Approximate values from a learned model for known or invented materials.

| formula | symmetry | case | theory | remark | result |
|---|---|---|---|---|---|
| Ca3Si2As4 | C2/c | (001) surface | ML-DFT (r2SCAN) | - | valence band maximum below the vacuum level 4.6 eV |
| amorphous H34B35N27Co4 at 1.964 g/cm³ | - | - | ML-DFT (r2SCAN) | a learned potential made the glass | static k value 6.2 |